Values estimated by a neural network for real and hypothetical materials:

## orthorhombic InFr₂Sb₆Br₃ (space group Pnma, orthorhombic)
ML-r2SCAN+rVV10 results
predicted bandgap: 1.11 eV

## orthorhombic AlScBe₃PbO₇ (space group Cmc2₁, orthorhombic)
ML-r2SCAN+U results
enthalpy of formation: -2.96 eV per atom

## P21 Te2O5(100) on P-3m1 TiS2(0001)
ML-r2SCAN+rVV10 with HSE06 band edges results
VBM of Te₂O₅ relative to TiS₂: -2.65 eV

## C-type Yb₂O₃
ML-r2SCANh results
static εr: 12.3

## TiAl (101) (P4/mmm)/As₂S₃ (010) (P2₁/c)
ML-r2SCAN+rVV10 with HSE06 band edges results
remark: this method failed a lab check
Schottky barrier Φn: 1.55 eV

## defect chalcopyrite In₂ZnTe₄, tellurium-on-indium antisite
ML-r2SCAN+rVV10 with HSE06 band edges results
remark: further charges may be stable
E(1+/0) - E_VBM: 0.64 eV

## melt-quenched amorphous La₂O₃–Al₂O₃–ZrO₂–HfO₂ (21.4 mol% La₂O₃, 16.6 mol% Al₂O₃, 34.5 mol% ZrO₂, 27.6 mol% HfO₂)
ML-r2SCAN+rVV10 results
remark: a learned potential made the glass
E: 114 GPa

## melt-quenched amorphous La₀.₉₄W₀.₀₆O₀.₂₈N₀.₈₈
ML-r2SCAN+rVV10 results
remark: a learned potential made the glass
ΔE_form: -1.98 eV per atom

## monoclinic CuMn₅Si₂H₃O₁₅ (space group P2₁/c, monoclinic)
ML-HSE06 hybrid DFT results
predicted bandgap: 2.58 eV

## monoclinic ZnSrGeSe₄ (space group P2₁/m, monoclinic)
ML-r2SCAN+rVV10 results
effective hole mass: 0.70 m0

## BiNiTe (space group P213)
ML-r2SCAN+rVV10 results
G-modulus: 46.0 GPa

## orthorhombic InTl₂Na₆F₁₅ (space group Imm2, orthorhombic)
ML-r2SCAN meta-GGA results
G-modulus: 21.2 GPa

## TaRu deposited on β-Ga₂O₃ (100)
ML-r2SCAN with HSE06 band edges results
remark: this method failed a lab check
Schottky barrier Φn: 0.36 eV

## triclinic Ni₃Zn₆Sb₇As₈S₃ (space group P1, triclinic)
ML-r2SCAN meta-GGA results
bulk modulus K: 67 GPa

## P-43m Cu3NbSe4(100) on P-3m1 SrZn2P2(10-11)
ML-r2SCAN+rVV10 with HSE06 band edges results
VBM of Cu₃NbSe₄ relative to SrZn₂P₂: -1.44 eV

## triclinic Pd₃Ca (space group P1̄, triclinic)
ML-r2SCAN+rVV10 results
G-modulus: 37.8 GPa